# Learned estimates of DFT results for real and hypothetical materials (not calculations)

According to ML-DFT-r2SCAN, crystalline WCuN₂/ZrO₂ (remark: a learned potential made the glass; this method failed a lab check) has an effective work function of the metal on the dielectric of 4.1 eV.
At the ML-DFT-r2SCAN level, IrLu/Al₂O₃ (remark: a learned potential made the glass; this method failed a lab check) shows an effective work function of the metal on the dielectric of 3.6 eV.
At the ML-DFT-r2SCAN level, LaNi/ZrO₂ (remark: a learned potential made the glass; this method failed a lab check) shows an effective work function of the metal on the dielectric of 3.6 eV.
According to ML-DFT-r2SCAN, largely disordered Cd/HfO₂, interfacial oxygen 2 nm⁻² (remark: a learned potential made the glass; this method failed a lab check) has an effective work function of the metal on the dielectric of 4.7 eV.
According to ML-DFT-r2SCAN, largely disordered IrPb/HfSiO₄ (remark: a learned potential made the glass; this method failed a lab check) has an effective work function of the metal on the dielectric of 4.3 eV.
At the ML-DFT-r2SCAN level, Pb3Ca on amorphous Al2O3 (remark: a learned potential made the glass; this method failed a lab check) shows an effective work function of the metal on the dielectric of 3.5 eV.
According to ML-DFT-r2SCAN, IrV/HfO₂ (remark: a learned potential made the glass; this method failed a lab check) has an effective work function of the metal on the dielectric of 4.2 eV.
At the ML-DFT-r2SCAN level, PtY/SiO₂ (remark: a learned potential made the glass; this method failed a lab check) shows an effective work function of the metal on the dielectric of 3.3 eV.
According to ML-DFT-r2SCAN, crystalline NbTaC2 on amorphous HfO2 (remark: a learned potential made the glass; this method failed a lab check) has an effective work function of the metal on the dielectric of 4.0 eV.
According to ML-DFT-r2SCAN, crystalline Ni₃YN₄/ZrO₂, interfacial oxygen 7 nm⁻² (remark: a learned potential made the glass; this method failed a lab check) has an effective work function of the metal on the dielectric of 4.7 eV.
According to ML-DFT-r2SCAN, crystalline Hf₃NbC₄/ZrO₂, interfacial oxygen 7 nm⁻² (remark: a learned potential made the glass; this method failed a lab check) has an effective work function of the metal on the dielectric of 3.6 eV.
At the ML-DFT-r2SCAN level, Nb₃Al/ZrO₂, interfacial oxygen 4.5 nm⁻² (remark: a learned potential made the glass; this method failed a lab check) shows an effective work function of the metal on the dielectric of 3.9 eV.
At the ML-DFT-r2SCAN level, largely disordered PbPd/HfO₂, interfacial oxygen 2 nm⁻² (remark: a learned potential made the glass; this method failed a lab check) shows an effective work function of the metal on the dielectric of 5.0 eV.
At the ML-DFT-r2SCAN level, crystalline MoZrC₂/ZrO₂, interfacial oxygen 4.5 nm⁻² (remark: a learned potential made the glass; this method failed a lab check) shows an effective work function of the metal on the dielectric of 3.8 eV.
At the ML-DFT-r2SCAN level, Re₃Pb/ZrO₂ (remark: a learned potential made the glass; this method failed a lab check) shows an effective work function of the metal on the dielectric of 4.4 eV.
According to ML-DFT-r2SCAN, Re3Y on amorphous SiO2 (remark: a learned potential made the glass; this method failed a lab check) has an effective work function of the metal on the dielectric of 3.4 eV.